Surrogate-model predictions

wurtzite GaN, nitrogen self-interstitial complexed with sodium incorporated on the gallium sublattice; ML-predicted hybrid DFT (HSE06) (remark: shallow levels aren't counted); trap level Et − Ev (0/+1) 1.24 eV
theta-Al2O3 [C2/m], interstitial Fe next to interstitial Mn; surrogate hybrid DFT (HSE06) (remark: shallow levels aren't counted); trap level Et − Ev (0/+1) 4.58 eV
h-BN [P63/mmc], Mg on B's site next to Mn on B's site; ML-hybrid DFT (HSE06) (remark: shallow levels aren't counted); trap level Et − Ev (+1/+2) 0.39 eV
wurtzite BeO, lithium incorporated on the beryllium sublattice complexed with calcium incorporated on the beryllium sublattice; ML-estimated hybrid DFT (HSE06) (remark: shallow levels aren't counted); trap level Et − Ev (-1/0) 1.51 eV
3C-CSi [F4̄3m], zinc incorporated on the silicon sublattice complexed with a carbon-on-silicon antisite; surrogate hybrid DFT (HSE06) (remark: shallow levels aren't counted); trap level Et − Ev (0/+1) 0.03 eV
α-quartz O₂Si [P3₂21], strontium incorporated on the silicon sublattice complexed with carbon incorporated on the oxygen sublattice; estimated hybrid DFT (HSE06) (remark: shallow levels aren't counted); trap level Et − Ev (-4/-3) 6.8 eV
B4 OZn, antimony incorporated on the zinc sublattice complexed with magnesium incorporated on the zinc sublattice; surrogate hybrid DFT (HSE06) (remark: shallow levels aren't counted); trap level Et − Ev (+1/+2) 1.68 eV
baddeleyite-type HfO₂, lithium at an interstitial site complexed with fluorine at an interstitial site; ML-estimated hybrid DFT (HSE06) (remark: shallow levels aren't counted); trap level Et − Ev (0/+1) 1.04 eV
c-Si, silicon self-interstitial complexed with cobalt at an interstitial site; estimated hybrid DFT (HSE06) (remark: shallow levels aren't counted); trap level Et − Ev (-1/0) 0.95 eV
rutile TiO2 [P42/mnm], Al on Ti's site next to Si on O's site; ML-estimated hybrid DFT (HSE06) (remark: shallow levels aren't counted); trap level Et − Ev (+1/+3) 2.66 eV
C [Fd-3m], In on C's site next to interstitial O; surrogate hybrid DFT (HSE06) (remark: shallow levels aren't counted); trap level Et − Ev (-3/-1) 4.79 eV
monoclinic O₂Zr, tungsten incorporated on the zirconium sublattice complexed with calcium incorporated on the zirconium sublattice; ML-predicted hybrid DFT (HSE06) (remark: shallow levels aren't counted); trap level Et − Ev (-1/0) 3.4 eV
zinc-blende InP [F-43m], Ag on In's site next to Be on In's site; ML-predicted hybrid DFT (HSE06) (remark: shallow levels aren't counted); trap level Et − Ev (-3/-2) 0.96 eV
GaInO₄Zn [P2/m], lithium incorporated on the zinc sublattice complexed with boron incorporated on the indium sublattice, atomically ordered alloy; ML-predicted hybrid DFT (HSE06) (remark: shallow levels aren't counted); trap level Et − Ev (+1/+2) 0.1 eV
rhombohedral perovskite AlLaO₃, zirconium incorporated on the aluminum sublattice complexed with phosphorus incorporated on the lanthanum sublattice; ML-predicted hybrid DFT (HSE06) (remark: shallow levels aren't counted); trap level Et − Ev (-4/-3) 5.25 eV
tetragonal O₃SrTi, scandium incorporated on the titanium sublattice complexed with manganese incorporated on the strontium sublattice; estimated hybrid DFT (HSE06) (remark: shallow levels aren't counted); trap level Et − Ev (-2/-1) 2.99 eV
A-type La₂O₃, cobalt at an interstitial site complexed with sodium incorporated on the lanthanum sublattice; estimated hybrid DFT (HSE06) (remark: shallow levels aren't counted); trap level Et − Ev (-2/-1) 4.37 eV
2H-AlN, nitrogen-on-aluminum antisite complexed with calcium incorporated on the aluminum sublattice; estimated hybrid DFT (HSE06) (remark: shallow levels aren't counted); trap level Et − Ev (-1/0) 2.77 eV
MgO [Fm-3m], In on Mg's site next to La on Mg's site; ML-estimated hybrid DFT (HSE06) (remark: shallow levels aren't counted); trap level Et − Ev (0/+1) 6.16 eV
zinc-blende AsGa [F4̄3m], vanadium at an interstitial site complexed with magnesium incorporated on the gallium sublattice; ML-predicted hybrid DFT (HSE06) (remark: shallow levels aren't counted); trap level Et − Ev (0/+1) 0.74 eV
cubic O₃Sc₂, copper at an interstitial site complexed with an oxygen-site vacancy; estimated hybrid DFT (HSE06) (remark: shallow levels aren't counted); trap level Et − Ev (+1/+2) 3.14 eV